About these data: all values are estimated by a machine-learned model of the named method and are neither calculated nor measured. Some random noise has been added.

Within the estimated r²SCAN approximation, the best-site segregation energy for one tungsten atom in an interstitial position at the buried interface of Sc-covered Si(001) (remark: an idealized interface) takes the value -2.2 eV.
We consider substitutional carbon at the interface between Yb and Si(111) (remark: an idealized interface), for which the estimated r²SCAN segregation energy (minimum dopant energy over interface sites minus its energy within the semiconductor) is -0.26 eV.
According to estimated r²SCAN, the segregation energy (final minus initial energy as the dopant leaves the semiconductor interior for the best interface site) for an extra titanium atom between lattice sites at the Si(110) face beneath a layer of Rh2Si (remark: an idealized interface) equals about -1.7 eV.
Method: estimated r²SCAN; property: energy of segregation (dopant at the optimal interface site minus dopant in the semiconductor); structure: the nickel interstitial at the interface of Hf4CuSi4 on Si(110) (remark: an idealized interface); value: about -2.2 eV.
If you need the best-site segregation energy for a-La0.8Si0.2O1.6 on Si(001) with substitutional magnesium at the interface (remark: an idealized interface; a learned potential made the glass), estimated r²SCAN gives -2.2 eV.
The predicted interface segregation energy for an interstitial vanadium atom at the interface of SiGe(001) with an overlayer of Ru (remark: an idealized interface), using estimated r²SCAN, is -2.6 eV.
For a system consisting of an extra iron atom between lattice sites at the interface between Zn and SiGe(110) (remark: an idealized interface), the estimated r²SCAN segregation energy (best interface site versus semiconductor bulk, negative values favour pile-up) is -1.8 eV.
For reference, the estimated r²SCAN segregation energy (energy change on moving the dopant from inside the semiconductor to its most stable interface site) for one phosphorus atom in place of a host Si atom at the boundary between Si(111) and a film of LaOs2 (remark: an idealized interface) is -1.5 eV.
Turning to the Li_i defect at the boundary between Si(111) and a film of Ca (fcc) (remark: an idealized interface), the estimated r²SCAN segregation energy amounts to -0.6 eV.
Method: estimated r²SCAN; property: segregation energy (negative when the best interface site is more stable than a site inside the semiconductor); structure: interstitial iron at the boundary between Si(001) and a film of Hf2Ni (remark: an idealized interface); value: about -2.2 eV.
For Lu3Si5 on Ge(001) with interstitial scandium at the interface (remark: an idealized interface), estimated r²SCAN gives the segregation energy (energy change on moving the dopant from inside the semiconductor to its most stable interface site) as -2.7 eV.
